Rough figures, taken from calculations and perturbed at random

Compound, Space group, Case, Theory, Remark, Result
La2O3, -, "Cr atom at an interstitial site [+3], hexagonal, unpaired electrons: 3", approximate HSE06, "The lowest form's or the saddle's largest moves, in the smaller cell and then in HSE06, add up to over 0.8 Å, so HSE06's value is less sure", migration barrier (within the (0 0 1) plane) 0.88 eV
GeO2, P42/mnm, "interstitial Mn diffusion, rutile, charge +1, unpaired electrons: 4", approximate r2SCAN, "At the lowest form or the saddle a carrier is only weakly bound, and spreads over much of the supercell", rate-limiting migration barrier (along [0 0 1]) 1.01 eV